Surrogate-model predictions

Task: estimate the ML-predicted r2SCAN+rVV10 result for P63/mmc Mg(10-11) on Im-3m Ta(110).
Answer: work per unit area to separate the interface into two free surfaces 2.58 J m-2